A fitted model's guesses for known or invented materials (not simulated directly):

Q: What does ML-r2SCAN+rVV10 give for non-crystalline Mg–Ti–O (25.5 at.% Mg, 16.3 at.% Ti and 58.2 at.% O) (remark: a learned potential made the glass)?
A: The Young's modulus is 124 GPa.

Q: What does ML-r2SCAN+rVV10 give for non-crystalline Zr–Hf–Sc–O (19.9 at.% Zr, 11.1 at.% Hf, 2.7 at.% Sc and 66.2 at.% O) (remark: a learned potential made the glass)?
A: The Young's modulus is 143 GPa.

Task: estimate the ML-r2SCAN+rVV10 result for non-crystalline Si–Sc–O (29.1 at.% Si, 5.1 at.% Sc and 65.8 at.% O) (remark: a learned potential made the glass).
Answer: Young's modulus 66 GPa

Task: estimate the ML-r²SCAN result for a-CoAlTaCr (atomic ratio Co:Al:Ta:Cr = 42:28:18:12) (remark: a learned potential made the glass; the modulus is about 15% above a fully relaxed glass's).
Answer: Young's modulus 154 GPa

Q: What does ML-r2SCAN+rVV10 give for amorphous Se92Sr8 oxide (remark: a learned potential made the glass)?
A: The Young's modulus is 36.1 GPa.

Task: estimate the ML-r2SCAN+rVV10 result for non-crystalline Al–Hf–O (32.1 at.% Al, 6.6 at.% Hf and 61.3 at.% O) (remark: a learned potential made the glass).
Answer: Young's modulus 160 GPa

Q: What does ML-r2SCAN+rVV10 give for non-crystalline Al–B–Zr–O–N (18 at.% Al, 13 at.% B, 10.9 at.% Zr, 37.8 at.% O and 20.3 at.% N) (remark: a learned potential made the glass)?
A: The Young's modulus is 136 GPa.

Task: estimate the ML-r2SCAN+rVV10 result for amorphous Al57Si36Hf7 oxynitride with 50% N (remark: a learned potential made the glass).
Answer: Young's modulus 184 GPa

Q: What does ML-r2SCAN+rVV10 give for non-crystalline GaAsSe (atomic ratio Ga:As:Se = 34:20:46) (remark: a learned potential made the glass)?
A: The Young's modulus is 37.3 GPa.

Q: What does ML-r2SCAN+rVV10 give for amorphous Ni64Li36 at 1.960 g/cm³ (remark: a learned potential made the glass)?
A: The Young's modulus is 79 GPa.

Q: What does ML-r2SCAN+rVV10 give for non-crystalline AsSbTe (atomic ratio As:Sb:Te = 21:41:38) (remark: a learned potential made the glass)?
A: The Young's modulus is 24.2 GPa.

Q: What does ML-r2SCAN+rVV10 give for amorphous In68Ag25Mg7 oxide (remark: a learned potential made the glass)?
A: The Young's modulus is 94 GPa.

Task: estimate the ML-r2SCAN+rVV10 result for non-crystalline SiBN:H (61 at.% Si, 12 at.% B, 16 at.% N and 11 at.% H, 2.463 g/cm3) (remark: a learned potential made the glass).
Answer: Young's modulus 134 GPa

Task: estimate the ML-r2SCAN+rVV10 result for non-crystalline GeCS (atomic ratio Ge:C:S = 54:4:42) (remark: a learned potential made the glass).
Answer: Young's modulus 44.8 GPa

Task: estimate the ML-r²SCAN result for non-crystalline AlNiN (atomic ratio Al:Ni:N = 71:7:22) (remark: a learned potential made the glass; the modulus is about 15% above a fully relaxed glass's).
Answer: Young's modulus 132 GPa

Q: What does ML-r2SCAN+rVV10 give for non-crystalline Zr–Al–O–N (33.4 at.% Zr, 2.9 at.% Al, 49.1 at.% O and 14.7 at.% N) (remark: a learned potential made the glass)?
A: The Young's modulus is 148 GPa.